Machine-learning estimates, not calculations

| Crystal | Functional | Remark | Ideal work of separation [J/m^2] |
|---|---|---|---|
| P63/mmc Ta4AlC3(0001) on Pa-3 CuS2(110) | estimated r²SCAN+rVV10 | - | 4.34 |
| Fm-3m Pb(111) on Fm-3m ScS(100) | estimated r²SCAN+rVV10 | - | 0.7 |
| P63/mmc Ti2AlN(0001) on R-3m B6P(01-12) | estimated r²SCAN+rVV10 | this method failed a lab check: work of separation | 5.24 |
| P-4m2 HgCdTe2(001) [zincblende (100)] on I-4 BPO4(100) | estimated r²SCAN+rVV10 | - | 0.21 |
| Pm-3n V3Ge(110) on Cmcm AgCuS(010) | estimated r²SCAN+rVV10 | this method failed a lab check: work of separation | 3.65 |
| cubic Ir(111)/hexagonal ZrNi3(10-11) | estimated r²SCAN+rVV10 | - | 4.84 |
| cubic YPd3(100)/zinc-blende ZnTe(100) | estimated r²SCAN+rVV10 | this method failed a lab check: work of separation | 1.57 |
| hexagonal Ti(0001)/hexagonal SrPd5(11-21) | estimated r²SCAN+rVV10 | - | 4.51 |
| P63/mmc YCuO2(11-20) on F-43m BeTe(110) | estimated r²SCAN+rVV10 | - | 0.76 |
| I4/mmm WSi2(101) on Fddd RuAl2(001) | estimated r²SCAN+rVV10 | this method failed a lab check: work of separation | 3.23 |
| cubic Ti2C(110)/orthorhombic Cu2GeTe3(010) | estimated r²SCAN+rVV10 | - | 3.23 |
| cubic CdS(110)/rhombohedral B6P(10-11) | estimated r²SCAN+rVV10 | - | 1.78 |
| cubic LuPd(110)/SiO2(101) [I-42d] | estimated r²SCAN+rVV10 | this method failed a lab check: work of separation | 2.87 |
| Im-3m W(111) on P-31c Ti3O(0001) | estimated r²SCAN+rVV10 | - | 5.18 |
| Pd(001)/ZrSi(210) interface | estimated r²SCAN+rVV10 | this method has passed no lab check, and failed one on pairs that react | 4.41 |
| tetragonal Ta2Ni(110)/α-SnWO4(010) | estimated r²SCAN+rVV10 | this method failed a lab check: work of separation | 2.48 |
| rhombohedral Ba3W2O9(01-12)/cubic BaSnO3(110) | estimated r²SCAN+rVV10 | - | 1.15 |
| CuPd(110)/AlPO4(10−12) interface | estimated r²SCAN+rVV10 | this method failed a lab check: a work of adhesion's change between two substrates | 0.56 |
| orthorhombic Pd2B(010)/tetragonal Mo5Si3(101) | estimated r²SCAN+rVV10 | - | 3.68 |
| fcc Cu(111)/hcp Tl(0001) | estimated r²SCAN+rVV10 | - | 1.8 |
| Fm-3m ThO2(111) on P-3m1 SrZn2P2(0001) | estimated r²SCAN+rVV10 | - | 1.64 |
| orthorhombic GdAlO3(001)/tetragonal SrO2(001) | estimated r²SCAN+rVV10 | - | 0.76 |
| cubic TiNiSn(100)/tetragonal BaCu2O2(001) | estimated r²SCAN+rVV10 | - | 2.1 |
| orthorhombic CoB(110)/tetragonal NbPd3(101) | estimated r²SCAN+rVV10 | - | 5.11 |